# Estimates from a network trained on simulations for materials that may not exist

## MgNp2O6 [Cc]
ML-r2SCAN results
average linear thermal expansion coefficient at 300 K: 7.6 10⁻⁶/K

## NaCa2Lu3AgAsS6 [P-42m], Lu monovacancy (VLu), optimal growth conditions for forming the defect
ML-r2SCAN with HSE06 band edges results
remark: further charges may be stable
ΔH_f (E_F = E_VBM + E_g/2): 1.42 eV

## Be3Sb2P4 [I-4m2], P and Be on each other's sites, charge: 0
ML-r2SCAN+rVV10 results
formation energy of a pair of neighbouring anti-site defects: 2.58 eV

## a-AsSbSe (atomic ratio As:Sb:Se = 13:22:65)
ML-r2SCAN results
remark: a learned potential made the glass
ε(0): 19.6

## Fm-3m Rb2PtCl6(111) on top of P-3m1 SnS2(0001)
ML-r2SCAN+rVV10 results
remark: this method failed a lab check
work of interfacial separation: 0.24 J/m^2

## a-Ta19.4Si9.4Y1.5O69.7
ML-HSE06 results
remark: a learned potential made the glass
estimated electronic band gap taking tail states into account: 4.85 eV

## a-Al–Si–La–Ca–O–N (17 at.% Al, 10 at.% Si, 9.6 at.% La, 5 at.% Ca, 45.6 at.% O and 12.9 at.% N)
ML-r2SCAN+rVV10 results
remark: a learned potential made the glass
elastic modulus: 105 GPa

## Ba2PtO4 [Cmmm], (111) surface, from the bulk band edges
ML-HSE06 results
ionization potential (IP): 4.30 eV

## (12-30) Sc4Ta2TiRu8Au surface [P-6]
ML-r2SCAN results
work function: 4.07 eV

## RuO2(100)–W(110) interface
ML-r2SCAN+rVV10 results
remark: this method failed a lab check
work of separation (WoS): 4.52 J/m^2

## Hf3Zr2Sn6PtS24 [P-31m]
ML-r2SCAN and r2SCAN+rVV10 results
optical dielectric constant: 7.56

## crystalline MoZrC2/a-Al2O3 interface, with 4.5 O/nm² at the interface
ML-r2SCAN results
remark: a learned potential made the glass
unrelaxed work of separation: 2.52 J/m^2

## (1 1 0) Sr8GaSb8Pd7 surface [I4_1md]
ML-r2SCAN results
specific surface energy: 0.75 J/m^2

## BaGeSb2 [I-42d], (101) surface
ML-r2SCAN+rVV10 results
specific surface energy: 0.52 J/m^2

## pyrochlore Pr2Sn2O7, Pr and Sn on each other's sites, charge: 0
ML-r2SCAN results
formation energy of a pair of neighbouring anti-site defects: 3.38 eV

## Y10ZrZn3Pt6C3 [C2/m]
ML-r2SCAN results
modulus of elasticity in shear: 37.2 GPa